formula; space group; case; method; remark; result
B4IrSc; Pbam; -; ML-r²SCAN; -; plasma frequency 3.09 eV
Ce3HfSb8Sc3Zr; C2/m; -; ML-r²SCAN; -; formation energy -1.10 eV/atom
NbPd4Pt4; I4/mmm; -; ML-r²SCAN; -; resistivity at 300 K 13.2 μΩ cm
Pd8AlTe2; C2/m; -; ML-r²SCAN; -; plasma frequency 3.75 eV
glassy Zr-Ti-O (cation ratio Zr:Ti = 83:17); -; -; ML-r2SCAN+rVV10; a learned potential made the glass; Young's modulus 139 GPa
CNbNi; Pmma; neutral point defect Va_Ni, Ni-rich; ML-r²SCAN; -; formation energy 1.32 eV
Rh6WY5; Immm; -; ML-r²SCAN; -; plasma frequency 3.45 eV
Al3Sc(111) on KBr(001) (rock salt structure); -; -; ML-r2SCAN+rVV10 with HSE06 band edges; -; electron barrier 2.30 eV
YNiGe; Pnma; (010) surface; ML-r²SCAN; -; surface energy 1.64 J/m2
OsS2Si2(1 0 0) surface; P21/c; from the bulk band edges; ML-r²SCAN; -; ionization potential 5.46 eV
Bi14Pt5; P42/mnm; -; ML-r2SCAN+rVV10; -; bulk modulus 79 GPa
glassy silicon lanthanum aluminum oxide (La/(Si+La+Al) = 0.21, Al/(Si+La+Al) = 0.15); -; -; ML-r2SCAN+rVV10; a learned potential made the glass; formation energy -3.19 eV/atom
Sr2Ga; Cmcm; (130) surface; ML-GGA-PBEsol; -; surface energy 0.48 J/m2
N3Sc8W2; C2/m; -; ML-r²SCAN; -; bulk modulus 117 GPa
NbO12SbScYZr2; P-1; -; ML-r²SCAN; without LO-TO splitting; highest zone-center phonon 799 cm-1
Hf4NiN2; Cmcm; (130) surface; ML-RPBE; -; adsorption energy of Cl by RPBE -2.57 eV